Estimates, from a fitted model

For each compound: ML-estimated mean atomic volume [Å³]; ML-estimated formation energy [eV/atom]
H₄SC₆Br₃O₂F (P2₁/c) 15.3 -0.28
CdTe₂H₃₀C₂O₁₈ (R3̄) 10.0 -1.01
InFeH₅CCl₂O₂ 14.0 -0.82
RhDySr₂O₆ 13.7 -2.63
Nd₄Ge₀.₉Se₀.₁O₈ (Pmc2₁) 14.9 -3.37
caesium hexafluoronickelate(IV) 19.6 -2.35
EuCo2F6 (P-31m) 13.7 -2.95
Cs₂Sc₀.₂Al₁.₈As₂O₇ 18.5 -2.40
Mn2AsC4Cl5Br12 (P21/c) 29 -0.45
La2Ir4O11 13.0 -1.72
Nb₂Ca₂SrS₈ 23 -1.65
YP4HO12 12.8 -2.61
TaCBr 18.8 -0.64
Bi₅CuTi₂Se₅O₇ 18.0 -1.35
EuP₂H₂CO₆ 12.4 -2.09
Tm₂SiZn₂O₇ 11.8 -3.08
FeNaB₄O₆F₃ 10.4 -2.64
Pd₁₂Li₂P₇ 14.6 -0.58
AgH₆C₄N₃Cl (R3̄c) 11.3 -0.02
Pt₅Mn 15.0 -0.23
Ir₅NiAl₂B₂ 12.0 -0.53
CsSi₁₈C₁₄O₄₀ 15.8 -2.17
ScH₃NF₃ (Pbca) 10.7 -2.23
La₃KO₆ (P2/m) 17.1 -3.19
GaF₁₂C₃N 13.3 -1.95
N₅₀O₂ 18.0 0.20
Se₃SiTl₂ 29 -0.49
V3.09Ge0.91 13.6 -0.35
La2MnCu0.05Ni0.95O6Pb0.1 11.7 -2.79
Cs₅SiN₃ 29 -0.43
SrC4O4 (I4/mcm) 13.6 -1.29
K₃Sb₀.₉P₀.₁ 41 -0.48